{"formula": "amorphous SiO2/HfO2 with an oxide layer of 75% Ba and 25% Li", "xc": "ML-r²SCAN", "remark": "a learned potential made the glass; this method failed a lab check; the HfO2 is largely crystalline", "threshold shift [V]": -1.304}
{"formula": "amorphous SiO2/HfO2 stack with an oxide layer whose cations are 75% tungsten and 25% thorium", "xc": "ML-r²SCAN", "remark": "a learned potential made the glass; this method failed a lab check; the HfO2 is largely crystalline", "threshold shift [V]": -0.235}
{"formula": "amorphous SiO2/HfO2 stack with an oxide layer whose cations are 50% boron and 50% thallium", "xc": "ML-r²SCAN", "remark": "a learned potential made the glass; this method failed a lab check; the HfO2 is largely crystalline", "threshold shift [V]": -0.925}
{"formula": "amorphous SiO2/HfO2 stack with an oxide layer whose cations are 75% sodium and 25% magnesium", "xc": "ML-r²SCAN", "remark": "a learned potential made the glass; this method failed a lab check; the HfO2 is largely crystalline", "threshold shift [V]": -1.325}
{"formula": "amorphous SiO2/HfO2 stack with an oxide layer whose cations are 50% promethium and 50% thulium", "xc": "ML-r²SCAN", "remark": "a learned potential made the glass; this method failed a lab check; the HfO2 is largely crystalline", "threshold shift [V]": -0.404}
{"formula": "amorphous SiO2/HfO2 stack with a layer of yttrium oxide", "xc": "ML-r²SCAN", "remark": "a learned potential made the glass; this method failed a lab check; the HfO2 is largely crystalline", "threshold shift [V]": -0.389}
{"formula": "amorphous SiO2/HfO2 stack with an oxide layer whose cations are 75% lead and 25% molybdenum", "xc": "ML-r²SCAN", "remark": "a learned potential made the glass; this method failed a lab check; the HfO2 is largely crystalline", "threshold shift [V]": -0.751}
{"formula": "amorphous SiO2/HfO2 with an oxide layer of Na", "xc": "ML-r²SCAN", "remark": "a learned potential made the glass; this method failed a lab check; the HfO2 is largely crystalline", "threshold shift [V]": -1.634}
{"formula": "amorphous SiO2/HfO2 with an oxide layer of 50% Ge and 50% Tm, at 10.9×10¹⁴ cations/cm²", "xc": "ML-r²SCAN", "remark": "a learned potential made the glass; this method failed a lab check; the HfO2 is largely crystalline", "threshold shift [V]": -0.130}
{"formula": "amorphous SiO2/HfO2 stack with an oxide layer whose cations are 50% lanthanum and 50% gallium", "xc": "ML-r²SCAN", "remark": "a learned potential made the glass; this method failed a lab check; the HfO2 is largely crystalline", "threshold shift [V]": -0.363}
{"formula": "amorphous SiO2/HfO2 stack with an oxide layer whose cations are 75% zirconium and 25% tellurium", "xc": "ML-r²SCAN", "remark": "a learned potential made the glass; this method failed a lab check; the HfO2 is largely crystalline", "threshold shift [V]": -0.308}
{"formula": "amorphous SiO2/HfO2 with an oxide layer of 75% Dy and 25% Tc", "xc": "ML-r²SCAN", "remark": "a learned potential made the glass; this method failed a lab check; the HfO2 is largely crystalline", "threshold shift [V]": -0.334}